ML-r2SCAN+rVV10 predicts that C12H30O24La2 in P-1 has an elastic modulus c66 of 12.6 GPa.
ML-r2SCAN predicts that La2CeSn in Amm2 has an elastic modulus c66 of 32.1 GPa.
ML-r2SCAN gives Y9Ta4V2Si12 in Imma an elastic modulus c66 of 90.1 GPa.
ML-r2SCAN predicts that Zn2LuO2(BO3) in Pbam has an elastic modulus c66 of 52.9 GPa.